Rough figures, taken from calculations and perturbed at random.

The approximate r2SCAN (VASP, on a learned potential's structure, coarse mesh) number for the segregation energy per defect of the Ir Σ11(113) grain boundary with H at interstitial site 2 and P substituted at the tight site is -1.01 eV.
We report the approximate r2SCAN (VASP, on a learned potential's structure, cutoff ev: 450, mesh ang: 32) segregation energy per defect for the Cu Σ5(310) grain boundary with S at interstitial site 1 as -0.64 eV.
Within approximate DFT-r2SCAN, the segregation energy per defect for a Σ5(210) grain boundary in Ir with P in hole 1 comes to -2.40 eV.
In the case of a 2-fold Ru(10-11) GB supercell with C_i at site 3 and C_Ru at the large-volume site, the segregation energy per defect from approximate r2SCAN (Ansatz, on a learned potential's structure, mesh ang: 32) is about 0.54 eV.
Using approximate r2SCAN (Ansatz, on a learned potential's structure, mesh ang: 45), we find that the segregation energy per defect for a Σ9(114) grain boundary in Cu with O at interstitial site 1 is about -0.81 eV.
The approximate r2SCAN (VASP, on a learned potential's structure, mesh ang: 32) result for the segregation energy per defect of a Σ5(210) grain boundary in Cu with S in hole 1 and S for its roomy atom is -1.3 eV.
As for a (10-11) GB in Ru with C inserted in interstice 2, the segregation energy per defect with approximate LDA (VASP, on a learned potential's structure, mesh ang: 32) comes out at -0.53 eV.
This section concerns a Σ17(410) grain boundary in Cu with O at interstitial sites 1 and 2, whose segregation energy per defect in approximate DFT-r2SCAN is -1.51 eV.
If approximate DFT-r2SCAN is used for the Mo Σ5(310) GB with C_i (site 1) + O_i (site 3) + C_Mo (tight site), the resulting segregation energy per defect is -1.84 eV.
For reference, the approximate r2SCAN+rVV10 (VASP, on a learned potential's structure, cutoff ev: 450, mesh ang: 32) segregation energy per defect for a Σ13(510) GB in Cu (configuration 2) containing a monovacancy at the compressed site is -1.22 eV.
Property: segregation energy per defect; system: the Cu Σ5(210) grain boundary with C at interstitial site 1; approximate r2SCAN (VASP, on a learned potential's structure, mesh ang: 32) value: about -1.24 eV.
If you need the segregation energy per defect for the Cu Σ3(111) grain boundary with B substituted at the loose site, approximate r2SCAN (Ansatz, relaxing) gives about -0.7 eV.
Q: What is the approximate r2SCAN (Ansatz, relaxing) segregation energy per defect for a Σ13(510) grain boundary in Mo with S in hole 1 and O in hole 2, in a 2-fold cell? A: -2.3 eV.
Modelling a Σ9(114) grain boundary in Mo, second form, with its roomy atom taken out and its tight atom taken out with approximate r2SCAN (VASP, on a learned potential's structure, cutoff ev: 450, mesh ang: 32, semicore: True), one finds that the segregation energy per defect is about -3.2 eV.
